Machine-learning estimates, not calculations

ML-estimated r2SCAN+rVV10 run on CuAl2(101) on a Fe(110) substrate finished: work of separation W_sep = 3.73 J/m²
ML-estimated r2SCAN+rVV10 run on P63/mmc PdTe(0001) on Fm-3m Cs2SnCl6(100) (remark: this method failed a lab check: work of separation) finished: work of separation W_sep = 0.15 J/m²
ML-estimated r2SCAN+rVV10 run on Pd3Sn(111) on a ZnGa2O4(111) substrate (remark: this method failed a lab check: work of separation) finished: work of separation W_sep = 2.34 J/m²
ML-estimated r2SCAN+rVV10 run on β-W(110) on a TiW(110) [bcc (110)] substrate finished: work of separation W_sep = 5.5 J/m²
ML-estimated r2SCAN+rVV10 run on BaNb7O9(001) on a Ge(100) substrate (remark: this method failed a lab check: work of separation) finished: work of separation W_sep = 1.45 J/m²
ML-estimated r2SCAN+rVV10 run on Al(111) on a cubic C(100) substrate (remark: this method failed a lab check: work of separation) finished: work of separation W_sep = 3.22 J/m²
ML-estimated r2SCAN+rVV10 run on Pm-3n Nb3Au(100) on Pm-3m Sr3SnO(100) finished: work of separation W_sep = 2.5 J/m²
ML-estimated r2SCAN+rVV10 run on MoP(0001) on a NaInSe2(10-14) substrate (remark: this method failed a lab check: work of separation) finished: work of separation W_sep = 2.5 J/m²
ML-estimated r2SCAN+rVV10 run on Nb3B2(100) on a SrNiF6(11-20) substrate (remark: this method failed a lab check: work of separation) finished: work of separation W_sep = 4.59 J/m²
ML-estimated r2SCAN+rVV10 run on Pmn21 WTe2(001) on Pm-3m LaCd(110) finished: work of separation W_sep = 1.09 J/m²
ML-estimated r2SCAN+rVV10 run on Fm-3m CoSi2(110) on Pm-3n Cr3Si(110) finished: work of separation W_sep = 5.21 J/m²
ML-estimated r2SCAN+rVV10 run on MgTe2(100) on a RbI(100) substrate finished: work of separation W_sep = 0.27 J/m²
ML-estimated r2SCAN+rVV10 run on ScB2(11-20) on a TaB(010) substrate finished: work of separation W_sep = 4.39 J/m²
ML-estimated r2SCAN+rVV10 run on V5Si3(100) on a HfRu(100) substrate finished: work of separation W_sep = 6.07 J/m²
ML-estimated r2SCAN+rVV10 run on Fd-3m Co3O4(100) on Cmc21 SrBi2Ta2O9(100) finished: work of separation W_sep = 2.23 J/m²
ML-estimated r2SCAN+rVV10 run on InGaSb2(100) [zincblende (110)] on a BaSrTi2O6(100) [perovskite (110)] substrate finished: work of separation W_sep = 0.78 J/m²
ML-estimated r2SCAN+rVV10 run on TeO2(110) on a NaHoS2(0001) substrate finished: work of separation W_sep = 0.93 J/m²
ML-estimated r2SCAN+rVV10 run on CaZrO3(001) on a GaSe(0001) [P63/mmc] substrate finished: work of separation W_sep = 0.33 J/m²
ML-estimated r2SCAN+rVV10 run on LiTl(110) on an AlTi4N3(0001) substrate finished: work of separation W_sep = 2.56 J/m²
ML-estimated r2SCAN+rVV10 run on Cr(100) on a CsCuO(110) substrate (remark: this method failed a lab check: work of separation) finished: work of separation W_sep = 0.34 J/m²
ML-estimated r2SCAN+rVV10 run on R-3m CuCrO2(1-102) on P4/nmm NdOCl(001) finished: work of separation W_sep = 0.52 J/m²
ML-estimated r2SCAN+rVV10 run on TiAl3(101) on an InSb(110) substrate (remark: this method failed a lab check: work of separation) finished: work of separation W_sep = 1.79 J/m²
ML-estimated r2SCAN+rVV10 run on R-3m PtCoO2(0001) on I4/mmm Pt2Si(100) finished: work of separation W_sep = 4.75 J/m²
ML-estimated r2SCAN+rVV10 run on PrH2(111) on a SrMg(110) substrate finished: work of separation W_sep = 0.94 J/m²